1. orthorhombic TaSi₂AgP₂O₁₂ [Cmm2, orthorhombic]: ML-r²SCAN+rVV10 hole effective mass mp* 7 m₀
2. cubic K₈Ga₅H₁₅ [Fd-3, cubic]: ML-DFT (r2SCAN) hole effective mass mp* 13 m₀
3. triclinic Mg₇Zn₆Te₂S₁₁ [P1, triclinic]: ML-DFT (r2SCAN) hole effective mass mp* 1.4 m₀
4. orthorhombic KNa₂(NH₂)₃ [Cmcm, orthorhombic]: ML-r²SCAN+rVV10 hole effective mass mp* 2.6 m₀
5. tetragonal FrRbHgF₄ [I4mm, tetragonal]: ML-DFT (r2SCAN) hole effective mass mp* 1.4 m₀
6. orthorhombic KTlCu₂Cl₄ [I222, orthorhombic]: ML-r²SCAN+rVV10 hole effective mass mp* 1.5 m₀
7. rhombohedral InRh(BO₃)₂ [R-3, rhombohedral]: ML-DFT (r2SCAN) hole effective mass mp* 3.1 m₀
8. monoclinic Rb₈ScAl₇Te₁₄S₂ [P2₁/c, monoclinic]: ML-r²SCAN+rVV10 hole effective mass mp* 2.4 m₀
9. CaAgBiCl6 [P-31c]: ML-r²SCAN+rVV10 hole effective mass mp* 4 m₀
10. CsYGeSe3 [P21/m]: ML-r²SCAN+rVV10 hole effective mass mp* 1.1 m₀
11. tetragonal C₂₄H₂₀VCl₄P [I-4, tetragonal]: ML-r²SCAN+rVV10 hole effective mass mp* 22 m₀
12. monoclinic Cs₄Rb₆Na₅Sb₆Au₃ [P2₁, monoclinic]: ML-r²SCAN+rVV10 hole effective mass mp* 2.6 m₀
13. monoclinic Na₅Ce₆FeC₂Cl₁₈ [P2₁/c, monoclinic]: ML-r²SCAN+U+rVV10 hole effective mass mp* 32 m₀
14. Rb2MoF7 [Pmn21]: ML-r²SCAN+U hole effective mass mp* 28 m₀
15. trigonal Mg₇Mn₅O₁₂ [P3m1, trigonal]: ML-r²SCAN+U hole effective mass mp* 7 m₀
16. HfTiGe2O8 [I-4m2]: ML-DFT (r2SCAN) hole effective mass mp* 2.5 m₀